Surrogate-model predictions

Calculations on P6/mmm SrPd5(10-10) grown on Pnma Ni3B(010) with estimated r2SCAN+rVV10 yield an interface separation energy of 4.01 J/m². With estimated r2SCAN+rVV10, we obtain for I4/m Hf5Te4(100) grown on Fd-3m YPt2(110) an interface separation energy of 1.48 J/m². Calculations on P63/mmc Zr(10-10) on C2/c Pd5B2(100) with estimated r2SCAN+rVV10 yield an interface separation energy of 4.66 J/m². Calculations on P63/mmc La(0001) grown on P42/mnm CrO2(100) with estimated r2SCAN+rVV10 yield an interface separation energy of 3.9 J/m². Calculations on I4/mcm Ni2B(101) on Ibam Ba2ZnAs2(110) with estimated r2SCAN+rVV10 (remark: this method failed a lab check: work of separation) yield an interface separation energy of 1.37 J/m². Calculations on Pnma CuSbS2(100) grown on Immm K2PtS2(001) with estimated r2SCAN+rVV10 yield an interface separation energy of 0.48 J/m². Calculations on P63/mmc Ti3SiC2(0001) grown on Cmcm ScGe(001) with estimated r2SCAN+rVV10 yield an interface separation energy of 3.06 J/m². With estimated r2SCAN+rVV10, we obtain for Pbcn W2C(010) grown on Fd-3m LaMg2(111) an interface separation energy of 3.61 J/m². With estimated r2SCAN+rVV10, we obtain for P-3m1 Ag2F(10-10) grown on F-43m CdTe(100) (remark: this method failed a lab check: work of separation) an interface separation energy of 0.88 J/m². With estimated r2SCAN+rVV10, we obtain for a film of Ir(001) on ZrO2(110) (polar orthorhombic hafnia type) (remark: this method failed a lab check: a work of adhesion's change between two substrates) a work of interfacial separation per unit area of 1.82 J/m². With estimated r2SCAN+rVV10, we obtain for Pm-3n Mo3Si(110) grown on Ccce AuSn4(110) an interface separation energy of 3.45 J/m². Calculations on Pm-3m ZrRu(110) on P63/mmc MoSe2(0001) with estimated r2SCAN+rVV10 (remark: this method failed a lab check: work of separation) yield an interface separation energy of 1.4 J/m². With estimated r2SCAN+rVV10, we obtain for Pa-3 MgSe2(100) grown on Pn-3m SiC2N4(100) an interface separation energy of 0.83 J/m². Calculations on Fd-3m Si(100) grown on Pbcn Rh2S3(100) with estimated r2SCAN+rVV10 yield an interface separation energy of 2.07 J/m². Calculations on Pm-3m TmIn3(110) grown on P63/mmc Hf(10-10) with estimated r2SCAN+rVV10 yield an interface separation energy of 2.74 J/m². Calculations on P4/nmm ZrSiS(001) on Cc Cu2SiS3(010) with estimated r2SCAN+rVV10 (remark: this method failed a lab check: work of separation) yield an interface separation energy of 0.54 J/m².